compound & symmetry & system & functional & remark & result \\
\hline
(110) CCo6Ti2 surface & Fm-3m, #225 & - & ML-r²SCAN & - & WF 4.37 eV \\
Ba2GaNO2 & C2/c, #15 & - & ML-HSE & - & high-frequency dielectric constant ε∞ 4.36 \\
AlHS & Pnnm & Sc on Al's site & ML-HSE & further charges may be stable & (0/−) acceptor level above the valence band 3.96 eV \\
monolayer MoTe2 in contact with Rh (100) & - & - & ML-r2SCAN+rVV10 & - & energy per unit area to separate the interface into unrelaxed slabs 1.78 J m-2 \\
hexagonal YGa2 (11-20)/cubic Na2Se (111) interface, fit 3 & - & - & ML-r2SCAN+rVV10 & this method failed a lab check & work per unit area to separate the interface into two free surfaces 0.52 J m-2 \\
Si27.1Sc8.5O59.2N5.2 glass & - & - & ML-r²SCAN & a learned potential made the glass & predicted energy gap including band tails 3.73 eV \\
AgF6SrTl & P312, #149 & - & ML-r2SCAN+rVV10 & - & average electron effective mass 0.69 m_e \\
amorphous Ge27In47S26 & - & - & ML-r²SCAN & a learned potential made the glass & static dielectric constant 27.1 \\
Sc2AlAg2BiTe3Se4 & C2/c & (10-1) surface & ML-r2SCAN+rVV10 & - & E_surf 0.40 J m-2 \\
Mn2HgZnTe4 & I-42m & - & ML-r2SCAN+rVV10 & - & mean linear CTE at 300 K 5.5 ×10⁻⁶ K⁻¹ \\
OsTi–amorphous Al2O3 interface & - & - & ML-r²SCAN & a learned potential made the glass; this method failed a lab check & WF_eff 3.86 eV \\
CuNi5Zn3 & P-62m, #189 & - & ML-r²SCAN & - & ΔHf -0.09 eV atom⁻¹ \\
TaNi2Ga on SiGe(001) & - & - & ML-r2SCAN with HSE06 band edges & this method failed a lab check & φBn 0.63 eV \\
(110) N3WY surface & C2/c, #15 & from the bulk band edges & ML-r²SCAN & - & ionization potential 5.95 eV \\
Sn & Fd-3m, #227 & dilute Mn impurity & ML-r²SCAN & - & heat of solution with respect to the pure elemental solute 1.18 eV \\
(010) PtSSc2 surface & Cmcm, #63 & - & ML-r²SCAN & - & WF 3.10 eV \\
(001) Mg8N9Ni26 surface & Amm2, #38 & - & an ML model of the study of adsorption in HSE06+D4 (starting from r2SCAN's structures) & - & HSE06-D4 adsorption energy of NH3 -1.08 eV \\
CaCs2Nb2O7 & P-1, #2 & at 300 K & ML-r²SCAN & - & isotopically pure κph 1.68 W/(m K) \\
Cu2Li2O24V9 & C2, #5 & - & ML-GGA-PBEsol & - & bulk modulus K 51.6 GPa \\
Li2SnSe3·7H2O & P-1, #2 & - & ML-r2SCAN+rVV10 & - & average electron effective mass 0.61 m_e \\
AsCu3 & R-3c, #167 & neutral Cu vacancy defect, Cu-rich & ML-r²SCAN & - & E_f -0.06 eV \\
Cr7HfO24Pd4 & Fmm2, #42 & - & ML-r2SCAN+U & - & average electron effective mass 6.0 m_e \\
La2O4Sr & Fd-3m, #227 & - & ML-r²SCAN & - & static relative permittivity 16.4 \\
Sc6Co5Se & C2/m & - & ML-r2SCAN+rVV10 & - & ωp 2.52 eV \\
Y2SiO5 (−111) with an In (101) overlayer & - & - & ML-r2SCAN+rVV10 & this method failed a lab check & reversible work per unit area to separate the interface into two free surfaces 0.68 J m-2 \\
amorphous BPO3/monolayer WS2 gate stack & - & - & ML-r2SCAN with hybrid band edges & a learned potential made the glass; this method failed a lab check & ΔEc (barrier for electrons) 3.08 eV \\
zinc gallium germanium oxide glass (Zn0.52Ga0.27Ge0.21O1.345) & - & - & ML-r2SCAN+rVV10 & a learned potential made the glass & elastic modulus 89 GPa \\
crystalline HfWN2–amorphous HfO2 interface, interfacial oxygen 2 nm⁻² & - & - & ML-r²SCAN & a learned potential made the glass; this method failed a lab check & WF_eff 4.05 eV \\
Cs4P7S28Sc4Ta & P1, #1 & - & ML-HSEsol & - & predicted energy band gap 2.72 eV \\
(001) GaMn4 surface & I4/m, #87 & - & ML-r²SCAN & - & WF 3.93 eV \\
InPb4S14Sb & Pmmn, #59 & - & ML-r2SCAN+rVV10 & - & ΔHf -0.34 eV atom⁻¹ \\
bilayer BiS2O5(OH) & - & - & ML-r2SCAN+rVV10 & this method failed a lab check & energy per unit area required to separate the layers 0.319 J m-2 \\